# Values estimated by a neural network

formula  symmetry  case  method  remark  result
In0.125Ga0.875P0.75Sb0.25/GaSb0.5P0.5 (substrate: GaAs(001))  -  -  ML-HSE06 with spin–orbit coupling  this method failed a lab check  valence-band offset (first layer minus the second layer) -0.30 eV
MnGa4O8  C2/m  -  ML-r2SCAN+U and HSE06  -  static dielectric constant 11.4
Bi (0001)/monolayer MoTe2 contact  -  -  ML-r2SCAN+rVV10  -  unrelaxed work of adhesion 0.30 J/m2
amorphous Ga33Ge10Te48Se9  -  -  ML-r2SCAN+D3  a learned potential made the glass  ΔE_form -0.25 eV per atom
SrSn2Sb2Rh4  Cmmm  -  ML-r²SCAN  without LO-TO splitting  top zone-centre optical mode 230 1/cm
CsBiS2  P21/c  Sr(Cs)  ML-HSE  further charges may be stable  (1+/0) charge transition level above the VBM 2.15 eV
BPF6(12-31) slab  P3  from the bulk band edges  ML-HSE  -  ionisation energy 8.88 eV
strontium monoselenide  Fm-3m  -  ML-r²SCAN  -  effective hole mass 0.76 m₀
Cs2UTe4  C2/c  (001) surface  ML-r2SCAN+rVV10  -  ionisation energy 3.94 eV
Y3MgAlS7(11-20) slab  P63  from the bulk band edges  ML-r2SCAN+rVV10  -  ionisation energy 4.86 eV
CaHf2O4  Pbcm  -  ML-r2SCAN+U  -  effective hole mass 0.85 m₀
MnIr2B2(001) slab  I4/mmm  -  ML-r²SCAN  -  workfunction 4.14 eV
elemental gallium  R-3m  isolated Ni impurity  ML-r2SCAN+rVV10  -  ΔH_sol (elemental solute reference) 0.04 eV
La3TaN4  P-3m1  -  ML-r²SCAN  -  predicted VBM–CBM gap 0.00 eV
Ca2ScGeAu2  I-43m  -  ML-HSE  -  predicted VBM–CBM gap 0.00 eV
Cu2P3O9(311) slab  Cmcm  -  ML-r²SCAN  -  workfunction 6.55 eV
Pd2Ge/c-BN (001) stack  -  -  ML-r2SCAN with HSE06 band edges  this method failed a lab check  n-type Schottky barrier height 3.41 eV
TaV3Ru3O14  C2/m  -  ML-r²SCAN  -  formation energy from the elements -2.06 eV per atom
Al (110)/monolayer ZrSe3 contact  -  -  ML-r2SCAN+rVV10 with HSE06 band edges  this method failed a lab check  n-type Schottky barrier height 0.27 eV
Sr3Si5  Fdd2  -  ML-r²SCAN  -  plasma frequency ωp 1.37 eV
amorphous B16Co71Ga13  -  -  ML-r²SCAN  a learned potential made the glass; the modulus is about 15% above a fully relaxed glass's  Young's modulus (Y) 154 GPa
GdTiSiO5  P-1  -  ML-r²SCAN  without LO-TO splitting  top zone-centre optical mode 966 1/cm
Rh (110)/monolayer WSi2N4 contact  -  -  ML-r2SCAN+rVV10  -  unrelaxed work of adhesion 0.83 J/m2
C13H13N  P21  -  ML-r²SCAN  -  isotope-pure κph at T = 300 K, averaged over directions (BTE, r2SCAN) 1.46 W/m-K